Estimates from a network trained on simulations for known or invented materials (not simulated directly):

Ag₆GaGe (space group P4/mmm, no. 123)
functional: ML-r2SCAN
unscreened Drude plasma frequency ħω_p: 7.3 eV

CuScRhSe₄ (space group Imma, no. 74)
functional: ML-r2SCAN
unscreened Drude plasma frequency ħω_p: 2.1 eV

Zn₅InAl₂ (space group Pbam, no. 55)
functional: ML-r2SCAN
unscreened Drude plasma frequency ħω_p: 10.0 eV

W2Tc5Ge2 (space group P3m1)
functional: ML-r2SCAN
unscreened Drude plasma frequency ħω_p: 4.0 eV

YAg (space group Pnma, no. 62)
functional: ML-r2SCAN
unscreened Drude plasma frequency ħω_p: 2.9 eV

Zr5C4As (space group R-3m)
functional: ML-r2SCAN
unscreened Drude plasma frequency ħω_p: 3.5 eV

Ir2TiAl (space group Pmmn)
functional: ML-r2SCAN
unscreened Drude plasma frequency ħω_p: 4.3 eV

PrCo₂AgGe₃Sb₂ (space group I-43m, no. 217)
functional: ML-r2SCAN
unscreened Drude plasma frequency ħω_p: 2.8 eV

CaYPt₂ (space group P4/mmm, no. 123)
functional: ML-r2SCAN
unscreened Drude plasma frequency ħω_p: 6.2 eV

CePdAu₂Zn₄ (space group R-3m, no. 166)
functional: ML-r2SCAN
unscreened Drude plasma frequency ħω_p: 4.3 eV

Y2Sc2Se3S (space group Pm-3m)
functional: ML-r2SCAN+rVV10
unscreened Drude plasma frequency ħω_p: 5.7 eV

ordered AsTe₀.₇₅Se₀.₂₅ (space group Cmmm, no. 65)
functional: ML-r2SCAN
unscreened Drude plasma frequency ħω_p: 5.2 eV

Sr₂Zn₃Ga (space group Fmmm, no. 69)
functional: ML-r2SCAN
unscreened Drude plasma frequency ħω_p: 4.3 eV

W₂Ag₂Ir (space group C2/c, no. 15)
functional: ML-r2SCAN
unscreened Drude plasma frequency ħω_p: 3.5 eV

TaMnFeGa (space group F-43m)
functional: ML-r2SCAN
unscreened Drude plasma frequency ħω_p: 3.3 eV

Sc2AlGaSb4 (space group C2221)
functional: ML-r2SCAN+rVV10
unscreened Drude plasma frequency ħω_p: 3.6 eV

Mo₄Zn (space group Fmmm, no. 69)
functional: ML-r2SCAN
unscreened Drude plasma frequency ħω_p: 5.1 eV

Mg₂Ti₂InCo₂Ge (space group P-42m, no. 111)
functional: ML-r2SCAN
unscreened Drude plasma frequency ħω_p: 2.2 eV

La₂Pd₄ZnSb₃ (space group C2/c, no. 15)
functional: ML-r2SCAN
unscreened Drude plasma frequency ħω_p: 3.4 eV

YbAuO (space group P4/nmm, no. 129)
functional: ML-r2SCAN
unscreened Drude plasma frequency ħω_p: 2.2 eV

Ce₃SnN (space group P6₃/mmc, no. 194)
functional: ML-r2SCAN+rVV10
unscreened Drude plasma frequency ħω_p: 2.0 eV

Sr₆Ni₁₀Ge₁₂Pd₅ (space group Fmmm, no. 69)
functional: ML-r2SCAN
unscreened Drude plasma frequency ħω_p: 3.4 eV

ScCu2Al (space group Fm-3m)
functional: ML-r2SCAN
unscreened Drude plasma frequency ħω_p: 5.1 eV

La2RhAl4B4 (space group Fmmm)
functional: ML-r2SCAN
unscreened Drude plasma frequency ħω_p: 3.0 eV